Output of a DFT surrogate for real and hypothetical materials (not calculations).

According to ML-r²SCAN+rVV10, amorphous Si72Co28 oxide (remark: a learned potential made the glass) has a Young's modulus of elasticity of 63 GPa.